Approximate values: calculated results with some random noise added.

For reference, the approximate HSE06 barrier to migration along the (0 0 1) plane for molybdenum hopping between interstitial positions in bulk 2H-Se₂W (q=+2, unpaired electrons: 4) (remark: r2SCAN's barrier changed by -0.13 eV from the smaller supercell to the larger, so it may not be converged in the cell's size) is 0.8 eV.
The approximate HSE06 prediction for the three-dimensional migration energy of C migration by the interstitial mechanism in LaAlO3 (R-3c, rhombohedral, charge -2) is about 2.10 eV.
Next is Ga migration by the interstitial mechanism in LiTaO3 (R3c, rhombohedral, charge +3), where approximate HSE06 puts the barrier to migration along the (0 0 1) plane at about 2.3 eV.
Approximate HSE06 puts the energy barrier for migration along [0 1 0] for Fe migration by the interstitial mechanism in YF3 (Pnma, orthorhombic, charge 0, unpaired electrons: 2) (remark: The lowest form's or the saddle's largest moves, in the smaller cell and then in HSE06, add up to over 0.8 Å, so HSE06's value is less sure) at about 0.67 eV.
Using approximate r2SCAN, we find that the barrier to migration along the (0 0 1) plane for Al migration by the interstitial mechanism in ZrO2 (P42/nmc, tetragonal, charge +3) (remark: 1 of the search's elastic bands or relaxations gave no result, which could hide a lower path; The r2SCAN search in 96 sites also met a path whose top is at only about 2.1 eV) is about 3.00 eV.
With exchange and correlation described by approximate r2SCAN, the barrier to migration along the (0 0 1) plane for platinum hopping between interstitial positions in OZn (q=+1, unpaired electrons: 1) is 0.52 eV.
Within approximate r2SCAN, the energy barrier for migration along [0 0 1] for zirconium hopping between interstitial positions in zircon-type HfO₄Si (q=+2) comes to 0.0 eV.
The value we adopt for the approximate r2SCAN energy barrier for migration along [0 1 0] of hafnium hopping between interstitial positions in orthorhombic F₃Y (q=+2) (remark: At the highest saddle the closed shell isn't the lowest electronic state) is 1.2 eV.
For fluorine hopping between interstitial positions in monoclinic O₂Zr (q=-1) (remark: The lowest form's or the saddle's largest moves, in the smaller cell and then in HSE06, add up to over 0.8 Å, so HSE06's value is less sure), the barrier to migration along the (1 0 0) plane at the approximate HSE06 level of theory is 1.6 eV.
Using approximate HSE06, we find that the three-dimensional migration energy for In migration by the vacancy mechanism in GaSb (F-43m, zinc-blende, on Ga's site, paired with a vacancy of Ga, charge -3) is about 2.4 eV.
Note that the approximate r2SCAN three-dimensional migration energy for titanium hopping between interstitial positions in AsGa (q=+1, unpaired electrons: 3) is 1.8 eV.
When nitrogen hopping between interstitial positions in MgO (q=-1) is treated with approximate r2SCAN, the three-dimensional migration energy is about 1.34 eV.
